{"formula": "KNiH₉C₂O₁₀", "sg": "P1̄", "xc": "ML-r2SCAN+U, with HSE06's ε∞", "static dielectric constant κ": 5.16}
{"formula": "Re₂SbO₆", "sg": "C2/c", "case": "neutral O vacancy, O-rich conditions", "xc": "ML-DFT-PBEsol", "E_form [eV]": 3.84}
{"formula": "Bi₂NiH₈", "sg": "R3", "xc": "ML-DFT-HSE06", "E_form [eV atom⁻¹]": 0.16}
{"formula": "Ti₀.₈La₀.₂O₁.₉ on a 1L-MoS₂ substrate", "xc": "ML-r2SCAN with hybrid band edges", "remark": "a learned potential made the glass; this method failed a lab check", "electron barrier from MoS₂ into Ti₀.₈La₀.₂O₁.₉ [eV]": 1.13}
{"formula": "ReN₂H", "sg": "P6₃mc", "xc": "ML-r2SCAN+rVV10", "G [GPa]": 77}
{"formula": "Ba3AsP", "sg": "C2/m", "case": "(001) surface", "xc": "ML-DFT-r2SCAN", "surface energy per unit area [J m-2]": 0.44}
{"formula": "amorphous SiO₂/Y₂O₃-doped HfO₂ (13 mol% SiO₂ and 8.1 mol% Y₂O₃)", "xc": "ML-r2SCAN+rVV10", "remark": "a learned potential made the glass", "volumetric mass density [g cm⁻³]": 8.06}
{"formula": "BeVAs₂O₈(111) surface", "sg": "P2₁/c", "case": "from the bulk band edges", "xc": "ML-DFT-HSE06", "E_vac − E_VBM [eV]": 8.76}
{"formula": "PdAl", "sg": "P6/mmm", "case": "paired Al-on-Pd and Pd-on-Al antisites, charge: 0", "xc": "ML-DFT-r2SCAN", "antisite pair formation energy (nearby sites) [eV]": 2.05}
{"formula": "Fe in Ti at 450 K", "xc": "ML-DFT-r2SCAN", "GB segregation free energy [eV]": -0.39}
{"formula": "NiS(101̄1) deposited on SnF₄(001)", "xc": "ML-r2SCAN+rVV10 with HSE06 band edges", "remark": "this method failed a lab check", "n-type SBH [eV]": 0.12}
{"formula": "MgZr(011) surface", "sg": "Pnma", "xc": "ML-DFT-PBEsol", "work function φ [eV]": 3.62}
{"formula": "amorphous SiO₂/HfO₂ stack with an oxide layer whose cations are 75% cerium and 25% dysprosium", "xc": "ML-DFT-r2SCAN", "remark": "a learned potential made the glass; this method failed a lab check; the HfO2 is largely crystalline", "ΔV_th [V]": -0.458}
{"formula": "MgHg₂ZnS₄", "sg": "I4̄2m", "case": "neutral Mg vacancy, Mg-rich conditions", "xc": "ML-DFT-r2SCAN", "E_form [eV]": 5.33}
{"formula": "BaNi₃Se₄", "sg": "Pc", "xc": "ML-DFT-r2SCAN", "plasma energy ħω_p [eV]": 1.31}
{"formula": "Y₂Ni₂Te", "sg": "P6̄m2", "xc": "ML-DFT-r2SCAN", "compression modulus [GPa]": 83}
{"formula": "amorphous La₀.₅₉Mg₀.₄₁OxNy (N/(N+O) = 0.2)", "xc": "ML-DFT-r2SCAN", "remark": "a learned potential made the glass", "ε(0)": 23.2}
{"formula": "film of AlF₃(011̄2) on AgBTe₂(110) [I4̄2d]", "xc": "ML-r2SCAN+rVV10", "remark": "this method failed a lab check", "ideal work of separation [J m-2]": 0.36}
{"formula": "Cu₂MgGeTeS₃", "sg": "P1", "case": "temperature: 300", "xc": "ML-DFT-r2SCAN", "isotopically pure average lattice thermal conductivity at 300 K (r2SCAN, BTE) [W/(m·K)]": 4.5}
{"formula": "Ca₃BiAs", "sg": "Pmmn", "xc": "ML-DFT-HSE06", "predicted VBM–CBM gap [eV]": 1.15}
{"formula": "Cu₂TeS₃(101) surface", "sg": "Cc", "xc": "ML-DFT-r2SCAN", "surface energy per unit area [J m-2]": 0.27}
{"formula": "amorphous Si₀.₆₃Mg₀.₃₇OxNy (N/(N+O) = 0.39)", "xc": "ML-DFT-HSE06", "remark": "a learned potential made the glass", "predicted electronic gap counting tail states [eV]": 4.20}
{"formula": "Zr₂InN(0001) deposited on RbCaF₃(110)", "xc": "ML-r2SCAN+rVV10 with HSE06 band edges", "remark": "this method failed a lab check", "n-type SBH [eV]": 1.66}
{"formula": "LaCuPBr", "sg": "R3̄m", "case": "at 300 kelvin", "xc": "ML-r2SCAN+rVV10", "isotope-pure lattice thermal conductivity (LTC) [W/(m·K)]": 3.00}